K2SrPuO6 [Fm-3m]; ML-r2SCAN shifted to the HSE06 gap + spin-orbit coupling; long-wavelength index of refraction: 1.99
Th6ZnGe [I4/mmm]; ML-r²SCAN; lowest plasmon energy: 13.7 eV
CrBON [Pmc21]; ML-r²SCAN; estimated logarithmic volume derivative of the minimum direct bandgap: 0.95 eV
Ti6Co5Ir [Immm]; ML-r²SCAN; ρλ along the worst axis: 16.0 ×10⁻¹⁶ Ω m²
MnGeTeO6 [Pna2_1]; ML-r2SCAN+U; highest spin moment in any atom-centred sphere: 4.17 μB
W2NbC3 [Immm]; ML-r²SCAN; average sound velocity: 4.66 km/s
CoVO4 [Cmcm]; ML-r2SCAN + spin-orbit coupling; r2SCAN+SOC band gap: 1.26 eV
Ca5AuY6 [Immm]; ML-r²SCAN; C44: 21.3 GPa
LaRh2(110) (Fd-3m)/ZnF2(100) (P4_2/mnm) interface; ML-r2SCAN+rVV10; interfacial dipole shift: -1.81 eV
Sc8Al4Ni3Ru2Au8 [P3m1]; ML-r²SCAN; interband ε_2 at 1.5 eV: 23.7
Y3HfSc9FeO21 [C2/m], T = 300 K; ML-r2SCAN+U; phonon thermal conductivity for a grain size of 100 nm: 3.25 W m⁻¹ K⁻¹
Hf4Mn3Zn6 [R-3m]; ML-r²SCAN; interband ε_2 at 1 eV: 39.9